La17B36Sb (R-3m, no. 166), (10-14) slab
functional: ML-r²SCAN
surface energy: 1.33 J/m2

C9H6Br2Cl2N4O2 (P-1, no. 2), chlorine interstitial migration, ion charge: 2, path: the easiest
functional: ML-HSE06 on a learned potential's paths
migration barrier E_m: 0.60 eV

MgMnO3 (R-3)
functional: ML-r2SCAN and r2SCAN+rVV10
electronic dielectric constant: 5.37

Tl in W at 500 K
functional: ML-r²SCAN
segregation free energy at grain boundaries (ΔF_seg): -1.90 eV